{"formula": "MgO", "sg": "Fm-3m", "case": "(110) surface", "xc": "ML-RPBE", "adsorption energy of H by RPBE [eV]": 0.71}
{"formula": "Hf3ZrNi3As4Ru", "sg": "P-1", "case": "(02-1) surface", "xc": "an ML model of the study of adsorption in HSE06 (starting from r2SCAN's structures)", "adsorption energy of CO by HSE06 [eV]": -2.13}
{"formula": "tetragonal CaPdHg5", "sg": "P4/mmm, no. 123", "case": "(001) slab", "xc": "ML-RPBE", "adsorption energy of C by RPBE [eV]": 4.45}
{"formula": "tetragonal CaAg2Ga2", "sg": "I4/mmm, no. 139", "case": "(101) slab", "xc": "an ML model of the study of adsorption in HSE06 (starting from r2SCAN's structures)", "adsorption energy of CO by HSE06 [eV]": -0.67}
{"formula": "tetragonal Rh4Pt2Fe5", "sg": "I4mm, no. 107", "case": "(001) slab", "xc": "ML-RPBE", "adsorption energy of O by RPBE [eV]": 0.75}
{"formula": "rhombohedral TiVW2C4", "sg": "R-3m, no. 166", "case": "(0001) slab", "xc": "ML-RPBE", "adsorption energy of H by RPBE [eV]": -0.62}
{"formula": "orthorhombic ZrRu2B2", "sg": "Fddd, no. 70", "case": "(010) slab", "xc": "an ML model of the study of adsorption in HSE06 (starting from r2SCAN's structures)", "adsorption energy of N by HSE06 [eV]": -1.45}
{"formula": "Zr3Mg", "sg": "Pm-3m", "case": "(100) surface", "xc": "ML-DFT-r2SCAN", "adsorption energy of O by r2SCAN [eV]": -3.55}
{"formula": "orthorhombic RhTaC", "sg": "Pmmn, no. 59", "case": "(001) slab", "xc": "ML-RPBE", "adsorption energy of H by RPBE [eV]": -0.18}
{"formula": "tetragonal ScZnGe2", "sg": "P4/nmm, no. 129", "case": "(112) slab", "xc": "ML-RPBE", "adsorption energy of H by RPBE [eV]": -0.02}
{"formula": "monoclinic Au5Si", "sg": "C2/m, no. 12", "case": "(101) slab", "xc": "an ML model of the study of adsorption in HSE06+D4 (starting from r2SCAN's structures)", "adsorption energy of CH3 by HSE06+D4 [eV]": 0.36}
{"formula": "tetragonal Ti3Re2Zn", "sg": "P4/mmm, no. 123", "case": "(110) slab", "xc": "ML-BEEF-vdW, on RPBE's structures", "adsorption energy of H by BEEF-vdW [eV]": -1.00}
{"formula": "orthorhombic LuPdAl", "sg": "Imma, no. 74", "case": "(121) slab", "xc": "ML-RPBE", "adsorption energy of CO by RPBE [eV]": -1.24}
{"formula": "orthorhombic Ca8SnN2", "sg": "Immm, no. 71", "case": "(101) slab", "xc": "ML-DFT-r2SCAN", "adsorption energy of H by r2SCAN [eV]": -1.13}
{"formula": "monoclinic LaBiS3", "sg": "C2, no. 5", "case": "(20-1) slab", "xc": "an ML model of the study of adsorption in HSE06+D4 (starting from r2SCAN+rVV10's structures)", "adsorption energy of CO by HSE06+D4 [eV]": -0.40}
{"formula": "PdV3", "sg": "P4/nmm", "case": "(001) surface", "xc": "an ML model of the study of adsorption in HSE06 (starting from r2SCAN's structures)", "adsorption energy of H by HSE06 [eV]": -0.31}
{"formula": "orthorhombic CrCdPbO5", "sg": "Pmm2, no. 25", "case": "(001) slab", "xc": "ML-DFT-r2SCAN", "adsorption energy of H by r2SCAN [eV]": -0.86}
{"formula": "Sr6La9YIn4", "sg": "Cm", "case": "(40-3) surface", "xc": "an ML model of the study of adsorption in HSE06+D4 (starting from r2SCAN's structures)", "adsorption energy of S by HSE06+D4 [eV]": -3.88}
{"formula": "cubic K4GeSe4", "sg": "P-43n, no. 218", "case": "(100) slab", "xc": "an ML model of the study of adsorption in HSE06 (starting from r2SCAN's structures)", "adsorption energy of CO by HSE06 [eV]": -0.27}
{"formula": "Nb5Sn", "sg": "C2/m", "case": "(10-1) surface", "xc": "ML-RPBE", "adsorption energy of C by RPBE [eV]": 0.57}
{"formula": "hexagonal Ti2AlC", "sg": "P63/mmc, no. 194", "case": "(0001) slab", "xc": "ML-RPBE", "adsorption energy of H by RPBE [eV]": -1.33}
{"formula": "Sc4AlGa7Pd12", "sg": "R3", "case": "(10-11) surface", "xc": "ML-RPBE", "adsorption energy of O by RPBE [eV]": -0.96}
{"formula": "hexagonal Re3Os4Pt", "sg": "P-6m2, no. 187", "case": "(0001) slab", "xc": "ML-RPBE", "adsorption energy of C by RPBE [eV]": 1.53}
{"formula": "orthorhombic W5Re2C7", "sg": "Amm2, no. 38", "case": "(010) slab", "xc": "ML-RPBE", "adsorption energy of S by RPBE [eV]": -2.48}